Estimated by a model fitted to DFT

## P63/mmc Mg(0001) on I4/mmm In(110)
ML-predicted r2SCAN+rVV10 results
work of separation: 1.1 J/m2

## SrCl<sub>2</sub> (110) on LaOCl (001)
ML-predicted r2SCAN+rVV10 results
work of separation: 0.3 J/m2

## Y<sub>2</sub>C<sub>3</sub> (100) on CsPbCl<sub>3</sub> (110)
ML-predicted r2SCAN+rVV10 results
remark: this method failed a lab check: work of separation
work of separation: 1.1 J/m2

## Cmcm NiB(110) on Pm-3n V3Sn(100)
ML-predicted r2SCAN+rVV10 results
work of separation: 4.3 J/m2

## TaB<sub>2</sub> (0001) on PrHg (100)
ML-predicted r2SCAN+rVV10 results
work of separation: 3.7 J/m2

## DyH<sub>2</sub> (111) on NaMgAs (001)
ML-predicted r2SCAN+rVV10 results
remark: this method failed a lab check: work of separation
work of separation: 0.5 J/m2

## SrMg (100) on ZnSe (110)
ML-predicted r2SCAN+rVV10 results
remark: this method failed a lab check: work of separation
work of separation: 1.2 J/m2

## TmMg (100) on VB (010)
ML-predicted r2SCAN+rVV10 results
work of separation: 3.4 J/m2